Estimates, from a fitted model

Columns: ML-estimated formation enthalpy [eV/atom]; ML-estimated Young's modulus E [gigapascals]; ML-estimated melting temperature [K]; ML-estimated thermal conductivity [W/(m K)]
AlRbN3O3F7: -1.66 26.1 401 1.16
ruthenium trioxide: -0.81 150 1042 10.4
Al21TaCe3: -0.30 133 1452 19.6
AgC6Cl7: -0.09 13.6 487 1.34
CuAs0.2P0.8O5.5H4: -1.41 64 745 2.49
V2Al10Dy: -0.31 193 1572 7.1
Cu4Si8Sn: -0.01 129 1008 27.2
NiAl2: -0.47 145 1486 91